Surrogate-model predictions

When P-3m1 NiTe2(0001) on I4/mmm Mn2Au(103) is calculated with ML-predicted r2SCAN+rVV10, the work per unit area to separate the interface into two free surfaces is 1.46 J/m².